Estimated by a model fitted to DFT

Compound  Theory  Remark  Work of separation [J/m²]
Ir(001) bonded to Nb₂C(0001)  ML-estimated r²SCAN+rVV10  this method has passed no lab check, and failed one on pairs that react  6.98
tetragonal YSi₂(103)/tetragonal GeO₂(100) interface  ML-estimated r²SCAN+rVV10  this method failed a lab check: work of separation  0.94
hexagonal CdS(10-10)/rhombohedral KErS₂(0001) interface  ML-estimated r²SCAN+rVV10  -  0.43
F-43m GaN(100) on F-43m CdTe(100)  ML-estimated r²SCAN+rVV10  -  1.54
Fm-3m ThGe(100) on P-3m1 Ni2In3(10-10)  ML-estimated r²SCAN+rVV10  -  2.31
tetragonal TiAlN₂(001) [rock salt (100)]/tetragonal TaP(001) interface  ML-estimated r²SCAN+rVV10  -  3.28
hexagonal MoS₂(0001)/trigonal SrMg₂As₂(0001) interface  ML-estimated r²SCAN+rVV10  -  0.43
tetragonal TaP(001)/B1 TbTe(100) interface  ML-estimated r²SCAN+rVV10  -  2.34